Surrogate-model predictions

When the fcc Au(111)/cementite-type Cr3C(001) interface is calculated with surrogate r2SCAN+rVV10, the W_sep is 3.83 J m-2.
We ran surrogate r2SCAN+rVV10 on the rhombohedral Ti8C5(01-12)/rock-salt NdTe(100) interface and found that its W_sep is 1.64 J m-2.